Surrogate-model predictions

surrogate r²SCAN+rVV10 predicts that I4/mcm TlSe(211) on Fm-3m MgO(100) has a separation work of 0.46 J m⁻².
surrogate r²SCAN+rVV10 predicts that the MoP2(111)/Sb2Se3(100) interface (remark: this method failed a lab check: work of separation) has a separation work of 0.65 J m⁻².
surrogate r²SCAN+rVV10 gives the TiSb2(110)/CdAs2(110) interface (remark: this method failed a lab check: work of separation) a separation work of 0.95 J m⁻².
surrogate r²SCAN+rVV10 predicts that the ScSb(100)/Mg3NF3(100) interface (remark: this method failed a lab check: work of separation) has a separation work of 1.46 J m⁻².
surrogate r²SCAN+rVV10 gives the Cr(100)/PtSn2(110) interface a separation work of 2.43 J m⁻².
surrogate r²SCAN+rVV10 gives the MoSe2(0001)/BiInO3(100) interface a separation work of 0.39 J m⁻².
surrogate r²SCAN+rVV10 predicts that the KPrTe2(10-14)/PbS(100) interface has a separation work of 0.45 J m⁻².
surrogate r²SCAN+rVV10 predicts that the HfIr3(110)/ScPd3(100) interface has a separation work of 4.77 J m⁻².
surrogate r²SCAN+rVV10 gives Fm-3m HfB12(100) on Fd-3m MgSc2S4(100) (remark: this method failed a lab check: work of separation) a separation work of 1.38 J m⁻².
surrogate r²SCAN+rVV10 gives the TaS2(0001)/Ga(001) interface a separation work of 0.85 J m⁻².
surrogate r²SCAN+rVV10 predicts that I4/m Zr5Te4(110) on R-3m RbNdS2(10-14) (remark: this method failed a lab check: work of separation) has a separation work of 0.52 J m⁻².
surrogate r²SCAN+rVV10 predicts that the TiS3(10-1)/GaAs(110) interface has a separation work of 0.42 J m⁻².
surrogate r²SCAN+rVV10 gives the ErNiSb(110)/KCl(110) interface a separation work of 0.98 J m⁻².
surrogate r²SCAN+rVV10 predicts that the W2B(101) (CuAl2 structure)/Al(001) interface (remark: this method has passed no lab check, and failed one on pairs that react) has an ideal work of separation (W_sep) of 4.23 J m⁻².
surrogate r²SCAN+rVV10 predicts that the Ni(111)/RbHoS2(10-11) interface (remark: this method failed a lab check: work of separation) has a separation work of 1.06 J m⁻².
surrogate r²SCAN+rVV10 gives the Zr(10-10)/Ca2ZnN2(110) interface (remark: this method failed a lab check: work of separation) a separation work of 2.49 J m⁻².
surrogate r²SCAN+rVV10 predicts that the LuPd(100)/Ta4N5(100) interface has a separation work of 3.46 J m⁻².
surrogate r²SCAN+rVV10 predicts that the LuMg(100)/Ta3S2(010) interface has a separation work of 2.21 J m⁻².
surrogate r²SCAN+rVV10 gives I-4 ZnGa2Te4(100) on Pm-3m UO3(110) a separation work of 0.55 J m⁻².
surrogate r²SCAN+rVV10 gives the CrN(100)/BiInO3(010) interface a separation work of 1.57 J m⁻².
surrogate r²SCAN+rVV10 predicts that the TaN(10-10) [P-6m2]/TiGa3(112) interface has a separation work of 1.69 J m⁻².
surrogate r²SCAN+rVV10 predicts that the Cu3Al(100)/YPO4(110) interface (remark: this method failed a lab check: work of separation) has a separation work of 0.6 J m⁻².
surrogate r²SCAN+rVV10 predicts that the FeNi(101)/ZnSiAs2(110) interface (remark: this method failed a lab check: work of separation) has a separation work of 2.21 J m⁻².
surrogate r²SCAN+rVV10 predicts that Fm-3m MgS(100) on Pm-3m K3AuO(100) has a separation work of 0.38 J m⁻².